These calculated values have been blurred a little, so none is exact.

In approximate DFT-r2SCAN, the three-dimensional migration energy associated with Ge migration by the vacancy mechanism in GaSb (F-43m, zinc-blende, on Ga's site, paired with a vacancy of Ga, charge -2) is 2.38 eV.
The three-dimensional migration energy obtained with approximate DFT-HSE06 for diffusion of N-site P via N vacancies in boron nitride (No. 216, zinc-blende, +1 charge state) is 6.91 eV.
Within the approximate DFT-HSE06 approximation, the three-dimensional migration energy for La interstitial migration in scandium(III) oxide (No. 206, bixbyite, +3 charge state) takes the value 2.63 eV.
The predicted three-dimensional migration energy for F migration by the vacancy mechanism in LiTaO3 (R3c, rhombohedral, on O's site, paired with a vacancy of O, charge +3) (remark: The guest and the vacancy have formal charges of one sign, so they may repel, and be kept together only by the definition), using approximate DFT-HSE06, is 1.06 eV.
The three-dimensional migration energy for Ni interstitial migration in indium(III) phosphide (No. 216, zinc-blende, neutral), according to approximate DFT-HSE06, is 0.67 eV.
For Ca interstitial migration in tungsten diselenide (No. 194, bulk 2H, +2 charge state) (remark: r2SCAN's barrier changed by -0.26 eV from the smaller supercell to the larger, so it may not be converged in the cell's size), the approximate DFT-HSE06 2D migration barrier in the (0 0 1) plane is about 1.31 eV.
Note on diffusion of Ni-site Si via Ni vacancies in nickel (No. 225, fcc): three-dimensional migration energy with approximate DFT-r2SCAN is about 1.27 eV.
The entry for Cl migration by the interstitial mechanism in TiO2 (P42/mnm, rutile, charge +1) records the approximate DFT-HSE06 E_mig along [0 0 1] as 1.2 eV.
The table lists the approximate DFT-HSE06 three-dimensional migration energy for Na interstitial migration in yttrium(III) oxide (No. 206, bixbyite, +1 charge state) as 0.89 eV.
Note on As migration by the interstitial mechanism in Si2N2O (Cmc21, orthorhombic, charge +1) (remark: At the highest saddle the closed shell isn't the lowest electronic state; If the spin changes on the way, to 2 unpaired electrons, the barrier in r2SCAN could be as low as 0.53 eV; If the spin changes on the way, to 2 unpaired electrons, the barrier in HSE06 could be as low as 0.58 eV): E_mig along [0 0 1] with approximate DFT-HSE06 is about 0.81 eV.
Density functional theory with approximate DFT-r2SCAN puts the three-dimensional migration energy for Sb migration by the interstitial mechanism in Cu2O (Pn-3m, cuprite, charge +1) (remark: The lowest form's or the saddle's largest moves, in the smaller cell and then in HSE06, add up to over 0.8 Å, so HSE06's value is less sure; In HSE06, in the smaller cell, the end of a hop relaxed to below the form that HSE06's barrier counts from, so that barrier may be too low by about 0.2 eV) at about 0.2 eV.
System: F interstitial migration in germanium oxide (No. 152, α-quartz, +1 charge state); functional: approximate DFT-HSE06; E_mig along [0 0 1]: 1.20 eV.
If approximate DFT-HSE06 is used for diffusion of P-site As via P vacancies in gallium(III) phosphide (No. 216, zinc-blende, -1 charge state), the resulting three-dimensional migration energy is 2.4 eV.
[approximate DFT-r2SCAN] The three-dimensional migration energy for Sb interstitial migration in boron nitride (No. 216, zinc-blende, +3 charge state) (remark: r2SCAN's barrier changed by -0.38 eV from the smaller supercell to the larger, so it may not be converged in the cell's size) is about 6.14 eV.
With approximate DFT-r2SCAN, the 2D migration barrier in the (0 0 1) plane for O interstitial migration in molybdenum(IV) sulfide (No. 194, bulk 2H, neutral) is about 1.8 eV.
The predicted three-dimensional migration energy for Cl migration by the interstitial mechanism in BeO (P63mc, wurtzite, charge -1), using approximate DFT-r2SCAN, is about 1.74 eV.
